Estimated by a model fitted to DFT

2H-MoS2 (P6_3/mmc), nickel–vacancy defect pair (Ni_i–V_Mo); ML-estimated HSE06; binding energy of the complex (V_Mo^{-} + Ni_i^{+} ⇌ (V_Mo–Ni_i)^{0}, energy cost of separating the pair): 1.61 eV
alpha-quartz SiO2, potassium–fluorine defect pair (K_i–F_i); ML-HSE06; binding energy of the complex (E_F at midgap, energy cost of separating the pair): 1.52 eV
wurtzite GaN (P6_3mc), interstitial vanadium complexed with a silver-for-gallium substitution; ML-predicted HSE06; binding energy of the complex (Ag_Ga^{-} + vanadium_i^{2+} ⇌ (Ag_Ga–vanadium_i)^{+}, energy cost of separating the pair): 3.18 eV
polar orthorhombic HfO2 (Pca2_1), lithium–carbon defect pair (Li_i–C_O); ML-HSE06; binding energy of the complex (E_F at midgap, energy cost of separating the pair): 0.73 eV